Surrogate-model predictions

ML-hybrid DFT (HSE06) gives a Cl_{O}-Ni_{i} pair in rhombohedral perovskite lanthanum aluminum oxide a pair binding energy for (Cl_{O}-Ni_{i}) (q = +2) formed from Cl_{O} (q = +1) + Ni_{i} (q = +1) (positive means attraction) of 0.04 eV.
surrogate hybrid DFT (HSE06) gives an Ag_{Ga}-Ti_{Ga} pair in beta-gallia a pair binding energy for (Ag_{Ga}-Ti_{Ga}) (q = 0) formed from Ag_{Ga} (q = -1) + Ti_{Ga} (q = +1) (positive means attraction) of 0.7 eV.
ML-estimated hybrid DFT (HSE06) gives a Sc_{Ga}-Y_{Ga} pair in alpha-gallium(III) nitride a pair binding energy for neutral pair from neutral constituents (positive means attraction) of 0 eV.
ML-predicted hybrid DFT (HSE06) gives a Ge_{Zr}-In_{Zr} pair in monoclinic zirconium oxide a pair binding energy for Fermi level in the middle of the gap (positive means attraction) of 0.2 eV.
ML-hybrid DFT (HSE06) gives an As_{Si}-Li_{i} pair in diamond cubic elemental silicon in Fd-3m a pair binding energy for (As_{Si}-Li_{i}) (q = 0) formed from As_{Si} (q = +1) + Li_{i} (q = +1) + 2 e⁻ (positive means attraction) of 0.04 eV.
surrogate hybrid DFT (HSE06) predicts that an Al_{Zr}-Ti_{Zr} pair in monoclinic ordered Hf0.5Zr0.5O2 in Pc (chemically ordered alloy) has a pair binding energy for (Al_{Zr}-Ti_{Zr}) (q = 0) formed from Al_{Zr} (q = 0) + Ti_{Zr} (q = 0) (positive means attraction) of 0.2 eV.
ML-predicted hybrid DFT (HSE06) predicts that a Hf_{La}-Cr_{i} pair in hexagonal lanthanum(III) oxide has a pair binding energy for (Hf_{La}-Cr_{i}) (q = +3) formed from Hf_{La} (q = +1) + Cr_{i} (q = +2) (positive means attraction) of 0.39 eV.
ML-predicted hybrid DFT (HSE06) predicts that interstitial S (S_{i}) diffusion in tetragonal SnO (stannous oxide) in P4/nmm (tetragonal, q=0) has a migration barrier of 0.89 eV.
ML-estimated hybrid DFT (HSE06) predicts that a W_{Al}-v_{As} pair in cubic aluminium arsenide (remark: shallow levels aren't counted) has a (2+/1+) charge transition level below the CBM of 1.32 eV.
surrogate hybrid DFT (HSE06) gives a C_{Si}-N_{i} pair in zinc-blende Si0.5Ge0.5 in F-43m (chemically ordered alloy) (remark: shallow levels aren't counted) a (0/1-) charge transition level above the VBM of 0.62 eV.
estimated hybrid DFT (HSE06) gives a Be_{Ga}-H_{i} pair in zinc-blende gallium(III) arsenide a pair binding energy for Fermi level in the middle of the gap (positive means attraction) of 0.74 eV.
ML-predicted hybrid DFT (HSE06) gives Al on Si's site next to Na on Si's site in β-Si3N4 in P63/m (remark: shallow levels aren't counted) a (2-/3-) charge transition level above the VBM of 2.61 eV.
surrogate hybrid DFT (HSE06) predicts that a Cd_{Y}-S_{O} pair in C-type yttrium(III) oxide has a pair binding energy for (Cd_{Y}-S_{O}) (q = -3) formed from Cd_{Y} (q = -3) + S_{O} (q = 0) (positive means attraction) of 1.01 eV.
ML-predicted hybrid DFT (HSE06) predicts that a Mn_{Si}-N_{O} pair in sinoite (disilicon dinitride oxide) has a pair binding energy for (Mn_{Si}-N_{O}) (q = 0) formed from Mn_{Si} (q = 0) + N_{O} (q = 0) (positive means attraction) of 1.2 eV.
estimated DFT (r2SCAN) predicts that interstitial W (W_{i}) diffusion in cubic Y3Al5O12 (yttrium aluminum garnet) in Ia-3d (garnet, q=+2) has a migration barrier of 1.32 eV.
estimated DFT (r2SCAN) predicts that interstitial Pd (Pd_{i}) diffusion in rhombohedral YOF (yttrium oxide fluoride) in R-3m (rhombohedral, q=+2) has a migration barrier of 2.03 eV.